A fitted model's guesses for materials that may not exist:

CaCd5Nb2O2N6 [P1] by ML-r2SCAN → ion-clamped dielectric constant 6.5